Calculated results with some random noise added

| Compound | Space group | System | Method | Remark | Transition level above valence band (-5/-6) [eV] |
|---|---|---|---|---|---|
| HfO2 | Pca21 | N on O's site next to Ti on Hf's site | approximate HSE06 | some electrons of N_O–Ti_Hf(-6) may be the host's own; N_O–Ti_Hf(-6) may not be converged | 5.87 |